# Predictions of a model fitted to DFT for real and hypothetical materials (not calculations)

When a (011)-oriented surface of KBaPS₄ (space group Pnma, No. 62) (from the bulk band edges) is calculated with ML-r²SCAN+rVV10, the ionization energy is 4.84 eV.